Sr on Ga2AsSb(110) was studied in ML-r2SCAN, where its interfacial energy per unit area (γ$_{int}$) equals -2.4 J/m².
an YZn contact to Si (110) was studied in ML-r2SCAN, where its interfacial energy per unit area (γ$_{int}$) equals -0.3 J/m².
Ru2Si on AlGaSb2(110) was studied in ML-r2SCAN, where its interfacial energy per unit area (γ$_{int}$) equals 0.7 J/m².
Within ML-r2SCAN, a Nb$_3$Sn contact to O-terminated diamond (001) is found to have an interfacial energy per unit area (γ$_{int}$) of -3.8 J/m².